Estimates, from a fitted model

# ML-estimated high-frequency dielectric constant; ML-estimated thermal conductivity [W/(m K)]; ML-estimated polycrystalline shear modulus [GPa]; ML-estimated linear thermal expansion coefficient [ppm/°C]; ML-estimated highest optical mode frequency [cm⁻¹]
Cu1.85Ag0.15ZnSnS4 is 7.3 3.06 28.7 9.2 358
MnS3 is 7.8 3.10 30.4 16.0 497
Ge6MgN20Sr16Zn is 5.1 1.92 40.6 11.7 751
Al0.64In0.13Ga0.1955Zn0.0345N is 4.55 12.2 106 4.5 799
EuO4N is 3.44 3.81 27.4 16.8 1272
Cd0.89Zn0.11As2 is 11.1 1.70 21.7 7.0 266
Gd6InSbO13 is 4.02 1.97 64 9.2 687
Mo0.87Co0.13S2 is 13.8 19.3 39.7 9.3 483
Fe3InF12 is 2.43 3.63 28.4 16.5 637
TiScO3 is 4.55 4.69 74 10.1 660
Sn3FeBr15 is 4.07 0.69 5.3 26.5 282
Sr2Mg2Fe12O22 is 4.83 4.84 57 8.9 755
GeMoO4 is 5.7 7.6 107 5.7 823
CoMg7O8 is 3.17 8.8 115 11.5 576
PbLa3Rb9Cl20 is 2.69 0.50 7.8 30.5 250
CdMg2Te3 is 5.6 2.01 12.6 4.7 265
SrNd3Al3MoO12 is 4.20 2.32 90 8.6 809
InGeSe3 is 8.5 1.47 16.9 12.1 323
Al0.41In0.05Ga0.486Fe0.054N is 4.77 14.3 105 4.0 773
NiPrCaAs3O7 is 4.04 1.96 39.2 13.0 794
Cr2Ni3O6 is 5.1 8.8 86 9.6 634
InAg3F6 is 2.55 0.98 12.2 21.4 496
Ti3Ba4O10 is 4.71 1.73 55 11.1 700
In5Ho3O12 is 3.86 6.6 68 8.4 660